Output of a DFT surrogate for possibly hypothetical materials (not simulated directly)

At the ML-r²SCAN level, Mg8In7Fe4Sn6Ir7 [P1] shows a formation energy per atom of -0.22 eV atom⁻¹.
According to ML-r2SCAN+U, V(SO₄)F [P1̄, no. 2] has a formation energy per atom of -2.13 eV atom⁻¹.
At the ML-r²SCAN level, SrSc₂In₉ [P4/mmm, no. 123] shows a formation energy per atom of -0.40 eV atom⁻¹.
According to ML-r²SCAN, CdSiSbP [Cc, no. 9] has a formation energy per atom of -0.10 eV atom⁻¹.
According to ML-r²SCAN, HfTiAu [C2/m, no. 12] has a formation energy per atom of -0.39 eV atom⁻¹.
According to ML-r²SCAN, CaCu₂As₄PbO₁₄ [P2₁/c, no. 14] has a formation energy per atom of -1.50 eV atom⁻¹.
According to ML-r²SCAN, Sr₂LaSc₂Cu₂Bi₃Rh₄ [Pmmm, no. 47] has a formation energy per atom of -0.70 eV atom⁻¹.
According to ML-r²SCAN, La₅PtAg₂ [Pbam, no. 55] has a formation energy per atom of -0.45 eV atom⁻¹.